These calculated values have been blurred a little, so none is exact

approximate HSE06 predicts that Au occupying one Si site as a nearest neighbour of substitutional Al on the Si site in c-Si has a binding energy (positive if they attract) (Al_Si(-1) + Au_Si(0) → Al_Si–Au_Si(-1)) of 0.61 eV.
approximate HSE06 predicts that the nearest-neighbour configuration of the Hf-on-Al substitution and the Si_Al substitutional defect in θ-Al2O3 [C2/m] has a binding energy (positive if they attract) (Hf_Al(-1) + Si_Al(+1) → Hf_Al–Si_Al(0)) of 1.26 eV.
approximate HSE06 gives the P_Si-V_Si pair in 4H-SiC [P63mc] (remark: P_Si–v_Si can rearrange into a lower defect; v_Si(-4) may not be converged; v_Si can rearrange into a lower defect) a fixed-charge binding energy (q = -3) of 2.28 eV.
approximate HSE06 predicts that the Ca_Hf-Nb_Hf complex in baddeleyite-type HfO2 (remark: the host may rearrange around Ca_Hf–Nb_Hf(+1); the host may rearrange around Ca_Hf(0)) has an energy gain upon Ca_Hf(0) + Nb_Hf(+1) → Ca_Hf–Nb_Hf(+1) of 0.44 eV.
approximate HSE06 gives a vacant Ga site with a single Hf atom replacing In as its nearest neighbour in InGaZnO4 [P2/m] (an ordered alloy) (remark: Hf_In–v_Ga can rearrange into a lower defect; the host may rearrange around v_Ga(0); v_Ga can rearrange into a lower defect) a binding energy at E_F = mid-gap of 0.2 eV.
approximate HSE06 gives Zn on In's site next to interstitial F in bixbyite In2O3 (remark: Zn_In–F_i can rearrange into a lower defect; F_i can rearrange into a lower defect) a complex binding energy with E_F at mid-gap of 0.18 eV.
approximate HSE06 predicts that the N_As-V_Ga pair in zinc-blende GaAs (remark: v_Ga can rearrange into a lower defect) has a binding energy for all-neutral constituents of 0.52 eV.
approximate HSE06 predicts that O at a site normally held by P as a nearest neighbour of a single Se atom replacing P in zinc-blende InP has an association energy for O_P(+1) + Se_P(+1) → O_P–Se_P(+2) of -0.39 eV.
approximate HSE06 gives the Ge_C substitutional defect immediately neighbouring Ge on the C sublattice in C [Fd-3m] a binding energy at E_F = mid-gap of -2.57 eV.
approximate HSE06 gives Si substituting for N beside Ge at a Si site in β-Si3N4 (remark: Ge_Si–Si_N can rearrange into a lower defect) a binding energy when E_F lies at mid-gap of 1.58 eV.
approximate HSE06 gives the nearest-neighbour configuration of one Ti atom in place of a host Mg atom and a vacancy left by a missing Mg atom in MgO [Fm-3m] an energy lowering upon pairing, Ti_Mg(+2) + v_Mg(0) → Ti_Mg–v_Mg(+2) of 0.69 eV.
approximate HSE06 predicts that Re at a site normally held by Mo and the Cl-on-S substitution on neighbouring sites in bulk 2H-MoS2 (remark: the donor level of Re_Mo is probably too deep) has an energy gain upon Cl_S(0) + Re_Mo(+1) → Cl_S–Re_Mo(+1) of 0.29 eV.
approximate HSE06 gives B on Si's site next to interstitial Li in α-quartz SiO2 a binding energy of the complex formed via B_Si(0) + Li_i(+1) → B_Si–Li_i(+1) of -0.07 eV.
approximate HSE06 predicts that substitutional Mg on the Al site next to the Ge-on-Al substitution in wurtzite AlN [P63mc] has a E_B (neutral) of 5.41 eV.
approximate HSE06 gives the Ca monovacancy in the first coordination shell of substitutional O on the F site in fluorite CaF2 (remark: O_F–v_Ca can rearrange into a lower defect) a binding energy when E_F lies at mid-gap of -0.72 eV.
approximate HSE06 predicts that an extra, interstitial O atom beside a Zr atom occupying a La site in hexagonal La2O3 [P-3m1] has a binding energy (positive if they attract) (Fermi level at mid-gap) of 1 eV.